Estimated by a model fitted to DFT

wurtzite GaN, complex of Cd on the Ga site and an extra, interstitial Cr atom
functional: ML-HSE06
binding energy for Cd_Ga(-1) + Cr_i(+1) → Cd_Ga–Cr_i(0): 0.92 eV

monoclinic HfO2, nearest-neighbour configuration of N at an interstitial site and substitutional Al on the Hf site
functional: surrogate HSE06
remark: shallow levels aren't counted
location of ε(+4/+2) above the valence band edge: 0.43 eV